# Estimates from a network trained on simulations for materials that may not exist

Q: What does ML-r²SCAN+rVV10 give for Tl2PbI4 in C2/m?
A: The mean electron mass is 0.36 m_e.

Q: What does ML-r²SCAN give for AlVO4 (aluminum orthovanadate) in P-1 (T = 300 K)?
A: The isotopically pure lattice thermal conductivity is 7.9 W/(m K).

Q: What does ML-r²SCAN+rVV10 with HSE06 band edges give for the P-3m1 CaCd2As2(0001)/Pm-3m SrTiO3(110) heterojunction?
A: The valence offset (film less substrate) is 3.09 eV.

Q: What does ML-r²SCAN+rVV10 give for the (010) surface of PbY2As2Se8 in Cc?
A: The ionization energy is 5.61 eV.

Task: estimate the ML-r²SCAN result for the (010) surface plane of Fe5Ru in Cmmm.
Answer: work function 4.71 eV

Q: What does ML-r²SCAN give for Hf3ZnSi7Ru in Cmmm?
A: The energy of formation is -0.51 eV/atom.

Task: estimate the ML-r²SCAN result for Y5Sn3As in P6_3/mcm.
Answer: energy of formation -1.09 eV/atom

Q: What does ML-r²SCAN give for a-SiO2/(Al,B)O_x/a-HfO2 (Al:B = 75:25 in the interlayer) (remark: a learned potential made the glass; this method failed a lab check; the HfO2 is largely crystalline)?
A: The threshold shift is 0.136 V.